Surrogate-model predictions for real and hypothetical materials:

With ML-HSE06, we obtain for mercury(II) iodide nitrate in Pnma an estimated band gap of 3.69 eV. With ML-r2SCAN+rVV10, we obtain for a (102) slab of Bi2Sc3MgCa2Sb4 in P4/nmm a surface formation energy of 0.78 J m⁻². Calculations on Zr2MnSr6O12 in C2/m with ML-r²SCAN (remark: without LO-TO splitting) yield an ω_max(Γ) of 776 1/cm. Calculations on the La0.5Bi0.5Al0.75Sc0.25O3/LaAlxSc1−xO3 (x = 0.5) interface (substrate: Ba0.5Sr0.5ZrO3(001)) with an ML model of a dielectric-dependent hybrid + spin-orbit coupling (remark: this method failed a lab check) yield a band offset VBM(La0.5Bi0.5Al0.75Sc0.25O3) − VBM(LaAl0.5Sc0.5O3) of 0.28 eV.